Machine-learning estimates, not calculations

1. β-Ga2O3, single Li atom replacing Ga next to the P_O substitutional defect: ML-estimated HSE06 binding energy of the complex formed via Li_Ga(0) + P_O(+3) → Li_Ga–P_O(+3) 5.9 eV